Estimates, from a fitted model

# ML-estimated linear thermal expansivity [10⁻⁶ K⁻¹]; ML-estimated bulk modulus B [GPa]
Cd2ScGaTe5 10.5 31.4
IrTeO5 6.8 142
ZrW1.6Mo0.4O8 -8.6 79
SrPrNiO4 11.7 135
Cr3B 7.8 250
K0.97Na0.03AlSiO4 11.9 57
Rh0.8Pb2.2 17.4 69
BaAl2GeS6 10.9 38.4
Lu1.95Yb0.05O3 7.8 157
Ti0.9Nb0.1 9.9 105
Sr2NiN2 17.1 70
Os0.2Ru0.8 6.0 340
Bi2Ir3 8.5 151
Be13In 10.5 113
rhombohedral BaAl2GeSe6 [R3, rhombohedral] 11.2 35.0
CoBr4I2O8 27.4 22.6
Gd13P [Fm-3c] 13.2 40.8
Sr6Na2Mn2Ru2O17 13.3 110
NaPdCl3O9 [P-1] 35.1 19.0
Nd6Fe2Cu3As2O20 8.5 144
Nb5Re4 5.5 253
Ge0.329Al0.021Cu0.68S2Ga0.64 9.3 64
ZnCo1.2Fe0.8O4 7.9 196
tetragonal Y3Si [I4/mcm, tetragonal] 10.8 57